Output of a DFT surrogate (not calculations):

Ga34Ge5Sb3Se58 glass was studied in ML-DFT-r2SCAN (remark: a learned potential made the glass), where its low-frequency dielectric constant equals 12.8. Within ML-DFT-r2SCAN, 61.6ZnO·30.3SnO2·8.1Ga2O3 glass (remark: a learned potential made the glass) is found to have a low-frequency dielectric constant of 13.8. Within ML-DFT-r2SCAN, 27.4Nb2O5·36.9ZrO2·24.2SrO·11.5HfO2 glass (remark: a learned potential made the glass) is found to have a low-frequency dielectric constant of 20.0. Within ML-DFT-r2SCAN, Ga32As6Se55S7 glass (remark: a learned potential made the glass) is found to have a low-frequency dielectric constant of 11.4. Within ML-DFT-r2SCAN, amorphous Zn53Sb47 oxide (remark: a learned potential made the glass) is found to have a low-frequency dielectric constant of 14.9. Within ML-DFT-r2SCAN, 67.9Y2O3·10.7Ta2O5·21.4ZrO2 glass (remark: a learned potential made the glass) is found to have a low-frequency dielectric constant of 20.0. Within ML-DFT-r2SCAN, 70.5SiO2·15.6K2O·13.9ZnO glass (remark: a learned potential made the glass) is found to have a low-frequency dielectric constant of 5.85. Within ML-DFT-r2SCAN, As29Sb27Se44 glass (remark: a learned potential made the glass) is found to have a low-frequency dielectric constant of 20.9. Within ML-DFT-r2SCAN, amorphous Te63W37 oxide (remark: a learned potential made the glass) is found to have a low-frequency dielectric constant of 23.0. amorphous Sn51Zn43In6 oxide was studied in ML-DFT-r2SCAN (remark: a learned potential made the glass), where its low-frequency dielectric constant equals 14.7. amorphous Hf80Sr20 oxide was studied in ML-DFT-r2SCAN (remark: a learned potential made the glass), where its low-frequency dielectric constant equals 17.3. Al0.62Y0.28Si0.1O0.961N0.393 glass was studied in ML-DFT-r2SCAN (remark: a learned potential made the glass), where its low-frequency dielectric constant equals 12.0. 73.5GeO2·18.4MgO·8.1Sc2O3 glass was studied in ML-DFT-r2SCAN (remark: a learned potential made the glass), where its low-frequency dielectric constant equals 9.4. amorphous Ta55Zn29Ti16 oxide was studied in ML-DFT-r2SCAN (remark: a learned potential made the glass), where its low-frequency dielectric constant equals 19.5. Within ML-DFT-r2SCAN, 86.9Al2O3·13.1SnO2 glass (remark: a learned potential made the glass) is found to have a low-frequency dielectric constant of 9.2. In20S80 glass was studied in ML-DFT-r2SCAN (remark: a learned potential made the glass), where its low-frequency dielectric constant equals 10.7. amorphous Hf87As13 oxide was studied in ML-DFT-r2SCAN (remark: a learned potential made the glass), where its low-frequency dielectric constant equals 17.7. Within ML-DFT-r2SCAN, 54TeO2·23.4B2O3·22.6Sc2O3 glass (remark: a learned potential made the glass) is found to have a low-frequency dielectric constant of 13.2. Within ML-DFT-r2SCAN, 50ZrO2·43.6TiO2·6.4La2O3 glass (remark: a learned potential made the glass) is found to have a low-frequency dielectric constant of 25.8. Within ML-DFT-r2SCAN, amorphous Te56Ti22Pb22 oxide (remark: a learned potential made the glass) is found to have a low-frequency dielectric constant of 23.9. Al0.77Si0.23O0.947N0.446 glass was studied in ML-DFT-r2SCAN (remark: a learned potential made the glass), where its low-frequency dielectric constant equals 8.6. 49.5PbO·35.8GeO2·5.3Ga2O3·9.5SnO2 glass was studied in ML-DFT-r2SCAN (remark: a learned potential made the glass), where its low-frequency dielectric constant equals 15.0. 25.2Al2O3·23B2O3·40SiO2·11.9ZrO2 glass was studied in ML-DFT-r2SCAN (remark: a learned potential made the glass), where its low-frequency dielectric constant equals 5.79. Within ML-DFT-r2SCAN, 74.7SnO2·9.9Ga2O3·15.4GeO2 glass (remark: a learned potential made the glass) is found to have a low-frequency dielectric constant of 13.5.